Surrogate-model predictions

o-HfO2 (Pca21), Lu_Hf–Be_i pair by ML-estimated HSE (remark: shallow levels aren't counted) -> E_CBM - E(3−/−) 0.5 eV
hexagonal La2O3, Ti_La–Y_La pair by ML-HSE (remark: shallow levels aren't counted) -> E_CBM - E(−/0) 0.88 eV
diamond cubic Si (Fd-3m), Pd on Si's site next to interstitial F by surrogate HSE (remark: shallow levels aren't counted) -> E_CBM - E(0/+) 0.52 eV
rhombohedral perovskite LaAlO3, Ge_La–Cr_i pair by ML-predicted HSE (remark: shallow levels aren't counted) -> E_CBM - E(3+/4+) 3.81 eV
hexagonal GeO2, Al_Ge–Sc_Ge pair by ML-HSE (remark: shallow levels aren't counted) -> E_CBM - E(−/0) 3.73 eV
indium gallium zinc oxide InGaZnO4 (P2/m), Fe_Ga–Te_O pair, chemically ordered alloy by estimated HSE (remark: shallow levels aren't counted) -> E_CBM - E(−/0) 0.38 eV
HfZrO4 (Pc), vacancy of Zr next to interstitial O, an ordered alloy by surrogate HSE (remark: shallow levels aren't counted) -> E_CBM - E(0/2+) 4.54 eV
diamond (C), Co_C–N_C pair by ML-HSE (remark: shallow levels aren't counted) -> E_CBM - E(0/+) 3.54 eV
wurtzite AlN (P63mc), Sr_Al–K_i pair by ML-estimated HSE (remark: shallow levels aren't counted) -> E_CBM - E(+/2+) 5.29 eV
c-In2O3, Sr_In–Na_i pair by ML-estimated HSE (remark: shallow levels aren't counted) -> E_CBM - E(0/+) 2.25 eV
2H-MoS2 (P63/mmc), Al on Mo's site next to Sb on Mo's site by ML-predicted HSE (remark: shallow levels aren't counted) -> E_CBM - E(3−/2−) 0.54 eV
β-Ga2O3 (C2/m), Li_Ga–Co_i pair by ML-estimated HSE (remark: shallow levels aren't counted) -> E_CBM - E(0/+) 2.97 eV